Calculated results with some random noise added

rock-salt MgO, Li on Mg's site next to Na on Mg's site by approximate HSE06 -> depth of the 0/-1 level below the CBM 6.55 eV
anatase TiO2, Y on the Ti sublattice paired with the O vacancy at nearest-neighbour distance by approximate HSE06 (remark: Y_Ti–v_O(+1) is lower with its parts further apart) -> +2/+1 thermodynamic level below the CBM 3.37 eV
α-Al2O3, Ge on Al's site next to a vacancy of O by approximate HSE06 (remark: Ge_Al–v_O can rearrange into a lower defect) -> +1/0 level below the conduction band minimum 2.1 eV
4H-SiC, complex of a single C vacancy and Sc on the Si sublattice at nearest-neighbour separation by approximate HSE06 -> charge transition level (-1/-2) below the conduction band minimum 0.56 eV
hexagonal La2O3, strontium substituting for lanthanum by approximate HSE06 -> charge transition level (0/-1) below the conduction band minimum 5.56 eV
2H-WSe2, Cl_Se-V_W complex by approximate HSE06 -> energy of the 0/-1 transition below the conduction band bottom 1.25 eV
Si-I, Ge at a Si site paired with a N_i interstitial by approximate HSE06 -> distance of the 0/-1 level below the conduction band 0.18 eV
monoclinic HfO2, F_O-Y_Hf complex by approximate HSE06 (remark: at or just beyond a band edge in HSE06) -> transition level below conduction band (-1/-2) 0.08 eV
monoclinic ZrO2, single Nb atom replacing Zr as a nearest neighbour of substitutional Hf on the Zr site by approximate HSE06 -> energy of the 0/-1 transition below the conduction band bottom 1.05 eV
alpha-quartz SiO2, P on Si's site next to interstitial O by approximate HSE06 (remark: the host may rearrange around P_Si–O_i(-3); P_Si–O_i(-3) may not be converged; at or just beyond a band edge in HSE06) -> -1/-3 transition level relative to the CBM (downward) -0.11 eV
β-Si3N4, P on the Si sublattice and Mg at a site normally held by Si on neighbouring sites by approximate HSE06 -> transition level below conduction band (-1/-3) 0.44 eV
crystalline InGaZnO4, with Ga and Zn ordered in rows, Al on Zn's site next to interstitial O by approximate HSE06 -> CBM-referenced depth of ε(+1/-1) 1.27 eV
hafnon (HfSiO4), O vacancy by approximate HSE06 -> transition level below conduction band (+2/0) 3.96 eV
rhombohedral LaAlO3, 1NN complex of the Si-on-Al substitution with Mg occupying one Al site by approximate HSE06 -> charge transition level (+2/+1) below the conduction band minimum 5.06 eV